Surrogate-model predictions

* monoclinic HfO2, first-neighbour pair formed by the Mn_Hf substitutional defect and Mg occupying one Hf site: estimated HSE06 complex binding energy, Mg_Hf(-2) + Mn_Hf(-1) → Mg_Hf–Mn_Hf(-3) -0.14 eV
* corundum (Al2O3), complex of Cl on the O site and P substituting for Al: ML-estimated HSE06 pair binding energy for a Fermi level at mid-gap -0.51 eV